# Predictions of a model fitted to DFT for materials that may not exist

formula, theory, remark, εs
amorphous Cu72Zr28 oxynitride with 5% N, ML-r²SCAN, a learned potential made the glass, 17.6
amorphous Ge40Sb23S37, ML-r²SCAN, a learned potential made the glass, 23.0
a-Sn0.56Si0.27Ta0.17O2.085, ML-r²SCAN, a learned potential made the glass, 11.5
a-Hf0.62Ba0.25Ti0.13O1.75, ML-r²SCAN, a learned potential made the glass, 17.0
a-Zn0.32In0.28Al0.26Mg0.14O1.27, ML-r²SCAN, a learned potential made the glass, 12.1
amorphous Sn74Ga13In13 oxide, ML-r²SCAN, a learned potential made the glass, 14.5
amorphous In27Ag73, ML-r²SCAN, a learned potential made the glass, 18.5
a-In0.54W0.26Zr0.2O1.99, ML-r²SCAN, a learned potential made the glass, 16.9
amorphous Ge29S38Te33, ML-r²SCAN, a learned potential made the glass, 12.4
"a-AlBOxNy (Al:B = 65:35, O:N = 28:72)", ML-r²SCAN, a learned potential made the glass, 8.8
a-Ca0.76W0.16Ga0.08O1.36, ML-r²SCAN, a learned potential made the glass, 13.6
amorphous Sn53Mg21As19In7 oxide, ML-r²SCAN, a learned potential made the glass, 13.0